Surrogate-model predictions

* monoclinic HfO2, yttrium at a hafnium site paired with a nitrogen atom at an interstitial site: ML-predicted HSE06 (remark: shallow levels aren't counted) thermodynamic charge transition level (-2/-4) from the valence band 3.91 eV
* monoclinic ZrO2, W at a Zr site paired with an extra, interstitial Na atom: estimated HSE06 pair binding energy at total charge +1 0.19 eV
* 4H-SiC, Ru occupying one Si site and the Ga-on-Si substitution side by side: ML-HSE06 (remark: shallow levels aren't counted) position of the -1/-2 level above the VBM 2.69 eV
* α-quartz SiO2 (P3221), Na_i defect adjacent to a vacancy left by a missing Si atom: ML-predicted HSE06 (remark: shallow levels aren't counted) position of the -2/-3 level above the VBM 4.96 eV